Estimated by a model fitted to DFT

## 3C-SiC, interstitially diffusing P [+1]
surrogate HSE06 results
migration energy: 1.85 eV

## HfO2 in Pca21, migration of interstitial Co, polar orthorhombic, charge +1
estimated r2SCAN results
migration enthalpy: 2.19 eV

## Si in Fd-3m, Ta_i in charge state +2, diamond-cubic
surrogate r2SCAN results
energy barrier for diffusion (excluding formation): 2.19 eV

## ZnS in F-43m, migration of interstitial Ru, zinc-blende, charge +3
ML-r2SCAN results
diffusion barrier: 1.17 eV

## germanium, mobile interstitial F carrying total charge +1
ML-HSE06 results
migration energy: 1.52 eV

## CdTe, Ar_int in charge state 0, zinc-blende
estimated HSE06 results
hopping barrier for long-range diffusion: 0.75 eV

## ZrO2, mobile interstitial Zn carrying total charge +2, monoclinic
surrogate HSE06 results
migration barrier: 2.19 eV

## TiC in Fm-3m, Mg_Ti-V_Ti pair, rock-salt
estimated r2SCAN results
migration barrier: 4.96 eV

## C in Fd-3m, +1 state of interstitial Zr, diamond-cubic
estimated r2SCAN results
kinetic barrier to long-range diffusion: 2.45 eV

## BeO in P63mc, Ga_i [0], wurtzite
ML-r2SCAN results
activation energy for migration: 1.05 eV

## GaSb in F-43m, titanium migration by the vacancy mechanism, zinc-blende, on Ga's site, paired with a vacancy of Ga, charge +1
surrogate r2SCAN results
diffusion barrier: 1.75 eV

## GaP, 0 state of W_Ga bound to a nearest-neighbour Ga vacancy, zinc-blende
ML-r2SCAN results
hopping barrier for long-range diffusion: 2.41 eV

## Y2O3 in Ia-3, mobile interstitial Al [-1], bixbyite
surrogate r2SCAN results
rate-limiting migration barrier: 1.36 eV

## ZnSe in F-43m, Be on Zn moving with a neighbouring V_Zn, q = -2, zinc-blende
estimated r2SCAN results
migration barrier: 1.49 eV

## GaAs in F-43m, interstitial Mg in the 0 charge state, zinc-blende
surrogate HSE06 results
migration barrier: 1.22 eV

## HfZrO4 in Pc, interstitial copper diffusion, ordered ferroelectric, charge +2
estimated HSE06 results
hopping barrier for long-range diffusion: 1.72 eV

## ZnTe in F-43m, interstitial Ru diffusion, zinc-blende, charge +3
ML-predicted r2SCAN results
hopping barrier for long-range diffusion: 1.07 eV

## Al2O3, Sc_int^+3, θ-phase
surrogate r2SCAN results
migration energy: 1.14 eV

## orthorhombic Si2N2O, F atom at an interstitial site, q = +1
ML-r2SCAN results
long-range migration barrier: 1.38 eV